Rough figures, taken from calculations and perturbed at random

| formula | case | functional | remark | result |
|---|---|---|---|---|
| θ-Al2O3 | Ga on Al's site next to Hf on Al's site | approximate HSE06 | - | binding energy evaluated at the valence band's top -0.14 eV |
| 4H-SiC | one Be atom in place of a host Si atom and Be on the Si sublattice on neighbouring sites | approximate HSE06 | Be_Si–Be_Si(0) may not be converged; Be_Si–Be_Si can rearrange into a lower defect | charge-conserving binding energy for Be_Si(0) + Be_Si(0) → Be_Si–Be_Si(0) 0.14 eV |
| polar orthorhombic HfO2 | first-neighbour pair formed by a single Hf vacancy and the Si_Hf substitutional defect | approximate HSE06 | the host may rearrange around Si_Hf–v_Hf(-2); v_Hf can rearrange into a lower defect | binding energy for Si_Hf(0) + v_Hf(-2) → Si_Hf–v_Hf(-2) 1.57 eV |